# Estimates from a network trained on simulations for possibly hypothetical materials

an ML model of the study of adsorption in HSE06+D4 (starting from r2SCAN's structures) run on IrO6PrTe(0001) surface [No. 163] finished: oxygen adsorption energy E_ads at the HSE06-D4 level = 2.52 eV
ML-DFT-HSE06 run on DyLiSe2 [No. 162] (remark: 4f levels left out) finished: estimated E_gap = 2.35 eV
ML-DFT-HSE06 run on Hf3O12Y4 [No. 2], Br incorporated on the O sublattice (BrO) (remark: further charges may be stable) finished: charge-state transition level (0/+) referenced to the VBM = 5.01 eV
ML-DFT-r2SCAN run on ZrRuSi on Ge(001) finished: interfacial energy = 0.89 J/m²